WSi2(001)/PbS(100) contact / ML-r2SCAN+rVV10 with HSE06 band edges (remark: this method failed a lab check) / electron barrier -0.12 eV